Approximate values from a learned model:

monoclinic CuK₂F₈ (copper potassium fluoride) (C2/m, No. 12) / ML-r2SCAN / hole mass (along c): 10.9 m_e
rhombohedral Na₂MnU₃O₁₁ (sodium manganese uranium oxide) (R-3c, No. 167) / ML-r²SCAN+U / hole mass (along c): 4.1 m_e
tetragonal Rb₂Mg₂ScPdCl₁₀ (P4/mmm, No. 123) / ML-r²SCAN+rVV10 / hole mass (along c): 4.2 m_e
Rb4Sc2Ta2Ga2O13 (P-31m) / ML-r2SCAN / hole mass (along c): 6.4 m_e
orthorhombic TlHg₃Sb₂Cl₃ (Pbcm, No. 57) / ML-r²SCAN+rVV10 / hole mass (along c): 0.38 m_e
trigonal Ba₇MgRu₁₆O₄₈ (barium magnesium ruthenium oxide) (P31m, No. 157) / ML-r2SCAN / hole mass (along c): 15.6 m_e
rhombohedral Ga₇PoSe₉ (R3m, No. 160) / ML-r²SCAN+rVV10 / hole mass (along c): 2.25 m_e
orthorhombic CsZnBr₃ (cesium zinc bromide) (Cmc2₁, No. 36) / ML-r²SCAN+rVV10 / hole mass (along c): 4.3 m_e
trigonal SrInBiF₆ (strontium indium bismuth fluoride) (P-31c, No. 163) / ML-r²SCAN+U / hole mass (along c): 1.37 m_e
rhombohedral CsGaSb₂ (cesium gallium antimonide) (R-3, No. 148) / ML-r²SCAN+rVV10 / hole mass (along c): 1.22 m_e
orthorhombic NaBa₃Sc₃Si₆O₂₀ (Ama2, No. 40) / ML-r2SCAN / hole mass (along c): 7.2 m_e
rhombohedral Rb₃(B₁₂H₁₂)Br (R-3m, No. 166) / ML-r2SCAN / hole mass (along c): 3.6 m_e
Cs3Sr2CaCl9 (P-3m1) / ML-r²SCAN+rVV10 / hole mass (along c): 3.8 m_e
monoclinic Pb₂MnMoO₆ (lead manganese molybdenum oxide) (P2₁/c, No. 14) / ML-r²SCAN+U / hole mass (along c): 2.29 m_e
CdTi2O5 (Pmmn) / ML-r2SCAN / hole mass (along c): 5.8 m_e
tetragonal FrCsCdS₂ (francium cesium cadmium sulfide) (I-4m2, No. 119) / ML-r²SCAN+rVV10 / hole mass (along c): 1.87 m_e
rhombohedral Sr₃(GaO₃)₂ (R-3c, No. 167) / ML-r2SCAN / hole mass (along c): 2.68 m_e
orthorhombic Rb₂HgBr₃ (rubidium mercury bromide) (Pnma, No. 62) / ML-r²SCAN+rVV10 / hole mass (along c): 6.1 m_e
triclinic TlAsO₃ (P-1, No. 2) / ML-r²SCAN+rVV10 / hole mass (along c): 2.11 m_e
trigonal CaRu₂O₆ (calcium ruthenium oxide) (P-31m, No. 162) / ML-r2SCAN / hole mass (along c): 5.6 m_e
orthorhombic Sr₂FeS₃ (strontium iron sulfide) (Pnma, No. 62) / ML-r²SCAN+rVV10 / hole mass (along c): 7.7 m_e
monoclinic CsLiZrH₆O₆ (P2₁/c, No. 14) / ML-r²SCAN+rVV10 / hole mass (along c): 8.8 m_e
Cs2NaP (P63/mmc) / ML-r²SCAN+rVV10 / hole mass (along c): 3.7 m_e
rhombohedral KGdTe₂ (potassium gadolinium telluride) (R-3m, No. 166) / ML-r²SCAN+rVV10 / hole mass (along c): 2.92 m_e